Surrogate-model predictions

{"compound": "film of Pt(001) on WB(110)", "method": "estimated r2SCAN+rVV10", "remark": "this method has passed no lab check, and failed one on pairs that react", "ideal work of separation (W_sep) [J/m²]": 4.39}